Values estimated by a neural network for real and hypothetical materials:

Within ML-r²SCAN+rVV10, the 1L molybdenum diselenide/cadmium(0001) interface is found to have an ideal work of separation (unrelaxed) of 0.5 J m-2.
Within ML-r²SCAN+rVV10, monolayer GeSe on Re(0001) is found to have an ideal work of separation (unrelaxed) of 2.7 J m-2.
Within ML-r²SCAN+rVV10, the 1L palladium diselenide/Ta2Se interface is found to have an ideal work of separation (unrelaxed) of 0.4 J m-2.
Within ML-r²SCAN+rVV10, the 1L bismuth oxychloride/vanadium ditelluride interface is found to have an ideal work of separation (unrelaxed) of 0.2 J m-2.
Within ML-r²SCAN+rVV10, the 1L tungsten disulfide/niobium carbide (100) interface is found to have an ideal work of separation (unrelaxed) of 0.6 J m-2.
the 1L molybdenum ditelluride/indium(101) interface was studied in ML-r²SCAN+rVV10, where its ideal work of separation (unrelaxed) equals 0.4 J m-2.
the 1L molybdenum ditelluride/bismuth(0001) interface was studied in ML-r²SCAN+rVV10, where its ideal work of separation (unrelaxed) equals 0.3 J m-2.
the 1L germanium selenide/tantalum carbide (100) interface was studied in ML-r²SCAN+rVV10, where its ideal work of separation (unrelaxed) equals 0.9 J m-2.
Within ML-r²SCAN+rVV10, the 1L zirconium nitride chloride/AuIn2(111) interface is found to have an ideal work of separation (unrelaxed) of 0.3 J m-2.
the 1L tin monoxide/platinum(111) interface was studied in ML-r²SCAN+rVV10, where its ideal work of separation (unrelaxed) equals 2.4 J m-2.
the 1L WSi2N4/rhodium(110) interface was studied in ML-r²SCAN+rVV10, where its ideal work of separation (unrelaxed) equals 0.8 J m-2.
monolayer WS2 on CoSi2(111) was studied in ML-r²SCAN+rVV10, where its ideal work of separation (unrelaxed) equals 0.4 J m-2.